Estimates, from a fitted model

Columns: ML-estimated Debye characteristic temperature [K]; ML-estimated volume modulus [GPa]; ML-estimated formation enthalpy [eV/atom]; ML-estimated melting point [K]
SmIr$_2$Rh$_2$: 257 200 -0.44 2052
CsNi$_{1.88}$Co$_{0.12}$O$_2$: 223 48 -1.21 1393
CsTmSe$_2$: 203 40 -1.97 1716
In$_{0.9}$Ga$_{0.1}$P (F$\bar{4}$3m, #216): 311 70 -0.36 1258
Ba$_4$YGe$_3$SbSe$_{13}$: 197 34 -1.32 1259
HfAlSe2: 291 90 -1.15 1745
HgCl$_{0.99}$Br$_{0.01}$: 117 17 -0.68 508
Sc2Ta5Ga: 256 140 -0.20 1910
ZrGeP: 470 130 -1.02 1757
F: 157 4.0 -0.22 78.0
Ta$_{0.06}$Sc$_{0.94}$B$_2$: 978 200 -1.05 2626
NdSi2Rh: 344 130 -0.94 1873
YSiPd: 327 120 -1.05 1853
TmIn12Pt4: 222 90 -0.52 1174
Si$_2$CO: 691 110 -1.11 1580
YbFe$_2$: 272 100 -0.09 1359
Ni3Te2Pb2: 176 54 -0.20 996
La$_{0.4}$Ce$_{0.6}$: 133 22 -0.06 948
La$_{0.2}$Cs$_{0.8}$: 50.4 2.9 0.02 403
AuPdTe$_5$: 179 48 -0.15 849
Yb$_{0.56}$Y$_{0.44}$: 141 22 -0.02 1117
ErInCr (P$\bar{6}$2m, #189): 250 75 -0.30 1504
ZrS1.18Se0.82: 246 37 -1.67 1569
LaFeAsO$_{0.92}$F$_{0.08}$: 315 90 -2.01 1775